Approximate values from a learned model for possibly hypothetical materials.

Calculations on the orthorhombic Mg$_2$FeSbS$_5$(010) surface (Pnma) (from the bulk band edges) with ML-r²SCAN+rVV10 yield a valence band maximum below the vacuum level of 5.84 eV.